Approximate values from a learned model for known or invented materials.

## CaZn3Ge2 [C2/m]
ML-DFT (r2SCAN) results
reflectance (450 nm): 59.0 %